Estimates, from a fitted model

It is well established that the ML-estimated ionization energy of H₄PdBCl₃ is 7.2 eV.